- Zn(S2)3 in #15, (100) facet, from the bulk band edges: ML-DFT-HSE06 ionization potential (IP) 6.07 eV
- Zn2ScO2N in #36, (100) facet, from the bulk band edges: ML-DFT-HSE06 ionization potential (IP) 6.10 eV
- ordered Sr0.5Ca0.5HCl in #99, (001) facet, from the bulk band edges: ML-DFT-HSE06 ionization potential (IP) 7.19 eV
- AcHO in #216, (100) facet, from the bulk band edges: ML-DFT-HSE06 ionization potential (IP) 5.20 eV
- SnO(SO4) in #2, (01-1) facet, from the bulk band edges: ML-DFT-r2SCAN ionization potential (IP) 9.26 eV
- scandium orthoarsenate in #141, (001) facet, from the bulk band edges: ML-DFT-r2SCAN ionization potential (IP) 8.32 eV
- Cu3GePdWO9 in #13, (011) facet, from the bulk band edges: ML-DFT-HSE06 ionization potential (IP) 7.06 eV
- Nb6Cd6In2TeO26 in #62, (301) facet, from the bulk band edges: ML-DFT-HSE06 ionization potential (IP) 7.09 eV
- LaTaO4 in Pca21, (010) surface, from the bulk band edges: ML-DFT-r2SCAN ionization potential (IP) 6.77 eV
- CaVO2(PO4) in #14, (001) facet, from the bulk band edges: ML-DFT-r2SCAN ionization potential (IP) 8.00 eV
- LaCuTa2O7Br in P4/mmm, (001) surface, from the bulk band edges: ML-DFT-HSE06 ionization potential (IP) 7.92 eV
- tantalite-(Mn) (manganese(II) tantalate), (001) facet, from the bulk band edges: ML-DFT-HSE06 ionization potential (IP) 7.23 eV
- ordered Na0.4Li0.6FeO2 in #166, (12-32) facet, from the bulk band edges: ML-r2SCAN+U ionization potential (IP) 4.83 eV
- LaCuTe2 in #166, (0001) facet, from the bulk band edges: ML-DFT-HSE06 ionization potential (IP) 5.51 eV
- YAlZrO5 in #55, (100) facet, from the bulk band edges: ML-DFT-r2SCAN ionization potential (IP) 6.32 eV
- Ca4BiSbTe in #176, (11-20) facet, from the bulk band edges: ML-DFT-r2SCAN ionization potential (IP) 2.87 eV
- sodium hydrogen fluoride in #166, (11-20) facet, from the bulk band edges: ML-DFT-r2SCAN ionization potential (IP) 8.93 eV
- In3AsS6 in #11, (101) facet, from the bulk band edges: ML-r2SCAN+rVV10 ionization potential (IP) 5.91 eV
- Sr2CoUO6 in #225, (111) facet, from the bulk band edges: ML-r2SCAN+U ionization potential (IP) 4.28 eV
- Ca4P2O in #64, (001) facet, from the bulk band edges: ML-DFT-HSE06 ionization potential (IP) 3.42 eV
- InCoO3 in #167, (0001) facet, from the bulk band edges: ML-DFT-r2SCAN ionization potential (IP) 6.08 eV
- C4H5FO2 in P21/c, (111) surface, from the bulk band edges: ML-DFT-HSE06 ionization potential (IP) 7.36 eV
- Sb2S3 in P21/c, (010) surface, from the bulk band edges: ML-DFT-HSE06 ionization potential (IP) 6.07 eV
- Nb2Ir2InSb in #122, (101) facet, from the bulk band edges: ML-DFT-HSE06 ionization potential (IP) 4.49 eV
- RaPdWO6 in P312, (11-20) surface, from the bulk band edges: ML-DFT-r2SCAN ionization potential (IP) 6.68 eV
- CsK2Zn3Ag3Te6 in #2, (310) facet, from the bulk band edges: ML-r2SCAN+rVV10 ionization potential (IP) 4.42 eV
- Ni3Se4O10I2 in #12, (11-1) facet, from the bulk band edges: ML-DFT-HSE06 ionization potential (IP) 6.57 eV
- Pb2TiO4 in #62, (100) facet, from the bulk band edges: ML-DFT-r2SCAN ionization potential (IP) 5.31 eV
- beta-barium metaborate, (11-20) facet, from the bulk band edges: ML-DFT-r2SCAN ionization potential (IP) 5.70 eV
- Sr3NiInO6 in C2/c, (20-1) surface, from the bulk band edges: ML-r2SCAN+U ionization potential (IP) 3.98 eV
- K2RuF5 in Pnma, (010) surface, from the bulk band edges: ML-r2SCAN+U ionization potential (IP) 4.22 eV
- sodium technetate(VII) in #63, (021) facet, from the bulk band edges: ML-DFT-HSE06 ionization potential (IP) 9.01 eV